# Properties predicted by machine learning for materials that may not exist

Compound  Space group  System  Method  Remark  Result
Li₂BiO₄  I4₁/a  -  ML-r2SCAN  -  static ε_r 13.3
LiNdGeO₄  Pbcn  -  ML-HSE06  4f levels left out  estimated electronic band gap 5.86 eV
BaMn2As2  I4/mmm  (101) surface, from the bulk band edges  ML-HSE06  -  VBM depth below vacuum 4.53 eV
Na₅LiAl₂F₁₂  R3  -  ML-r2SCAN  -  bulk modulus B 55 GPa
Bi4As8O17  Pc  -  ML-DD-r2SCANH with spin-orbit coupling  -  estimated electronic band gap 4.01 eV
Y₀.₆Al₀.₄O₁.₂₉N₀.₁₄/GaN  -  -  ML-r2SCAN with hybrid band edges  a learned potential made the glass; this method failed a lab check  electron injection barrier 1.65 eV
RuTe2  Pnnm  Cl on Te's site  ML-HSE06  further charges may be stable  (0/1+) thermodynamic transition level above the valence band edge 0.28 eV
junction between AlAs₁₋ₓSbₓ (x = 0.8125) and AlₓGa₁₋ₓSb (x = 0.0625) on InAs(110)  -  -  ML-HSE06 + spin-orbit coupling  this method failed a lab check  VBO (AlAs₀.₁₈₇₅Sb₀.₈₁₂₅ relative to Al₀.₀₆₂₅Ga₀.₉₃₇₅Sb) -0.54 eV
Fe₅₀Hf₂₉Ge₁₃P₈ amorphous alloy  -  -  ML-r2SCAN  a learned potential made the glass  gravimetric density 10.25 g/cm3
SrCaSn  Pnma  N-on-Sn substitution, in the growth that favours it most  ML-r2SCAN with HSE06 band edges  further charges may be stable  formation energy (E_F = E_g/2) 1.66 eV
TiNi₂Ga on BeTe(110)  -  -  ML-r2SCAN  -  interfacial energy per unit area (γ_int) 0.75 J/m²
Hg₂Sb₂SSe₅  P2₁/m  -  ML-r2SCAN+rVV10  -  bulk modulus B 29.3 GPa